Machine-learning estimates, not calculations

When tetragonal WB (001) on cubic K₂Pt (110) is calculated with estimated r²SCAN+rVV10 (remark: this method failed a lab check: work of separation), the ideal work of separation is 1.6 J m-2.

When hexagonal SrIn₂P₂ (0001) on orthorhombic Ag₂O₃ (110) is calculated with estimated r²SCAN+rVV10, the ideal work of separation is 3.34 J m-2.

When Pm-3m AuZn(110) on Fd-3m La2Zr2O7(110) is calculated with estimated r²SCAN+rVV10 (remark: this method failed a lab check: work of separation), the ideal work of separation is 0.81 J m-2.

We ran estimated r²SCAN+rVV10 on hexagonal NbAu₂ (10-10) on apatite Ca₅P₃O₁₂F (0001) (remark: this method failed a lab check: work of separation) and found that its ideal work of separation is 1.23 J m-2.

When hexagonal La (0001) on bcc Mo (111) is calculated with estimated r²SCAN+rVV10, the ideal work of separation is 3.15 J m-2.

When Nb(110) on PbF2(111) (fluorite structure) is calculated with estimated r²SCAN+rVV10 (remark: this method failed a lab check: a work of adhesion's change between two substrates), the ideal work of separation is 1.47 J m-2.

We ran estimated r²SCAN+rVV10 on the Zn (0001)–X1 oxyorthosilicate-structured La₂SiO₅ (100) interface (remark: this method failed a lab check: a work of adhesion's change between two substrates) and found that its ideal work of separation is 0.77 J m-2.

When monoclinic HfTe₃ (001) on fcc Rh (110) is calculated with estimated r²SCAN+rVV10, the ideal work of separation is 2.28 J m-2.

When I4/mcm Hf2Si(211) on P-62m NaO(10-10) is calculated with estimated r²SCAN+rVV10 (remark: this method failed a lab check: work of separation), the ideal work of separation is 3.32 J m-2.

We ran estimated r²SCAN+rVV10 on cubic LuPd (110) on aragonite-type NdBO₃ (101) (remark: this method failed a lab check: work of separation) and found that its ideal work of separation is 1.45 J m-2.

When cubic CoAl (100) on orthorhombic GaO₂H (100) is calculated with estimated r²SCAN+rVV10 (remark: this method failed a lab check: work of separation), the ideal work of separation is 1.44 J m-2.

When cubic SnTe (100) on orthorhombic ThSe₂ (001) is calculated with estimated r²SCAN+rVV10, the ideal work of separation is 0.65 J m-2.